Estimates from a network trained on simulations for materials that may not exist (not first-principles results)

[ML-HSE06] Hf3Er2Tb4S15 [C2/m, no. 12]: ε∞ = 6.22
[ML-r2SCAN] Pa3Sr8Cs6O2F33 [P2, no. 3]: r2SCAN-calculated ε_inf = 2.24
[ML-HSE06] Bi2SnSe5 [Cmcm]: ε∞ = 12.4
[ML-r2SCAN+U and HSE06] Ta2NiZn2O8 [C2/c, no. 15]: ε∞ = 4.28
[ML-HSE06] In2MgSe2O2 [Fd-3m, no. 227]: ε∞ = 5.81
[ML-r2SCAN] InLuSr4Sb2O12 [Pc, no. 7]: ε∞ = 3.83
[ML-r2SCAN] In2AgLiTe4 [P222_1, no. 17]: ε∞ = 7.79
[ML-r2SCAN] MgSiTeO6 [P312]: ε∞ = 3.32
[ML-r2SCAN] TcY7Si8O28 [P1, no. 1]: r2SCAN-calculated ε_inf = 3.29
[ML-r2SCAN] CaCN2 [I-42d, no. 122]: ε∞ = 3.23
[ML-HSE06] Co3K2O6 [C2, no. 5]: ε∞ = 4.81
[ML-r2SCAN] (NH4)6Cd6RhF21 [R-3]: r2SCAN-calculated ε_inf = 2.52
[ML-r2SCAN and r2SCAN+rVV10] GeSeO [P21/c]: ε∞ = 4.66
[ML-r2SCAN] ordered CsMg0.5Zn0.5Cl3 [Fm-3m, no. 225]: r2SCAN-calculated ε_inf = 3.10
[ML-r2SCAN] Sn2SiO4 [P4_2/mbc, no. 135]: r2SCAN-calculated ε_inf = 5.00
[ML-HSE06] LiCuNd3O6 [C2/c, no. 15]: ε∞ = 4.19